Estimated by a model fitted to DFT

ML-predicted r²SCAN+rVV10 gives Pm-3m NdZn(100) on P63/mmc Tl(0001) a work of separation W_sep of 1.6 J/m2.
ML-predicted r²SCAN+rVV10 gives a Zr5Te6(11-20)/Sr3GeO(100) stack (remark: this method failed a lab check: work of separation) a work of separation W_sep of 1.1 J/m2.